Surrogate-model predictions for possibly hypothetical materials (not simulated directly).

At the ML-DFT (r2SCAN) level, PdNd₂BaO₅ (P4/mbm) shows an ε(0) of 24.0.